* monoclinic TlAuF₂Cl₂ (C2/c, monoclinic): ML-hybrid DFT (HSE06) predicted minimum direct band gap with spin-orbit coupling 2.8 eV
* monoclinic Tl₂ScBiSe₄ (P2/m, monoclinic): ML-hybrid DFT (HSE06) predicted minimum direct band gap with spin-orbit coupling 0.8 eV